Output of a DFT surrogate for possibly hypothetical materials (not simulated directly).

According to ML-HSE, C6H14ClNO6 (space group P21) has an estimated bandgap of 6.66 eV.
At the ML-r²SCAN level, amorphous 71TiO2-14.2Bi2O3-7.7Al2O3-7.1Nb2O5 (mol%) (remark: a learned potential made the glass) shows a static relative permittivity εr of 27.1.
According to ML-HSE06 with spin–orbit coupling, the interface of AlxGa1−xN (x = 0.4375) with AlxIn1−xN (x = 0.0625) on a (0001) GaN substrate (remark: this method failed a lab check) has a VBO (Al0.4375Ga0.5625N − Al0.0625In0.9375N) of -1.00 eV.
At the ML-r²SCAN level, a largely disordered TaZn gate electrode on amorphous HfO2, with 2 O/nm² at the interface (remark: a learned potential made the glass) shows an ideal work of separation with unrelaxed surfaces of 3.23 J/m^2.
According to ML-DD-RSH-CAM, interstitial copper (Cu(i)) in silver ditungstate (space group P-1) (remark: further charges may be stable) has a (+/0) charge transition level above the VBM of 3.30 eV.
According to ML-r2SCAN+rVV10 with HSE06 band edges, Pm-3m MgAg(100) on Cmc21 Cs2S3(110) (remark: this method failed a lab check) has an n-type Schottky barrier of 1.29 eV.
According to ML-r²SCAN, As2 Hf1 Mn1 (space group P-3m1) has a K0 of 93 GPa.
According to ML-r2SCAN+rVV10, hexagonal Zn(0001) deposited on orthorhombic SrCaSi(001) (remark: this method failed a lab check) has an ideal work of separation of 1.27 J/m^2.
According to ML-r²SCAN, Cd3 Mg1 O4 (space group Pmn21) has a static k value of 9.4.
According to ML-r²SCAN, Al4 As4 S1 Zn1 (space group P-1) has a direction-averaged coefficient of linear thermal expansion (CLTE) at 300 K of 5.6 ×10⁻⁶ K⁻¹.
According to ML-GGA-PBEsol, Ti3PB5 (space group P-62m) has a room-temperature resistivity of 9.4 μΩ-cm.
At the ML-r²SCAN level, MnWB2 (space group Amm2) shows a r2SCAN plasma frequency of 4.08 eV.